Surrogate-model predictions

- Si-I, complex of gallium substituting for silicon and a N_i interstitial: ML-estimated HSE06 pair binding energy at total charge 0 0.93 eV